# Neural-network predictions (not first-principles results)

We ran ML-r2SCAN+rVV10 on Ti(0001)/rutile-structured SiO$_2$(110) (remark: this method failed a lab check) and found that its work of separation (WoS) is 2.51 J/m².

We ran ML-r2SCAN, quasi-harmonic to first order on La$_2$Al$_4$FeP$_2$Pd$_5$ in C2/m and found that its mean linear thermal expansion coefficient at 300 K from r2SCAN is 11.6 10⁻⁶/K.

We ran ML-r2SCAN meta-GGA on TiRh3 on InAlAs2(001) and found that its specific interface energy γ$_i$ is 0.42 J/m².

When the (001) surface plane of Ir$_3$Te$_4$S$_2$ in C2/m is calculated with ML-r2SCAN meta-GGA, the electron work function is 4.94 eV.

We ran ML-r2SCAN+rVV10 with HSE06 band edges on ScNiBi(110) grown on CuCl(110) and found that its barrier height for holes going from the film to the substrate is 1.46 eV.

We ran ML-r2SCAN+rVV10 on bilayer LiAlP2Se6 (remark: this method failed a lab check) and found that its interlayer separation energy is 0.239 J/m².

We ran ML-HSE06 hybrid DFT on Si on Fe's site in DyFeO3 in R3c (remark: further charges may be stable; 4f levels left out) and found that its (+/0) defect level above the top of the valence band is 3.49 eV.

We ran ML-HSE06 hybrid DFT on BiYN$_2$ in R$\bar{3}$m and found that its estimated band gap E$_g$ is 1.34 eV.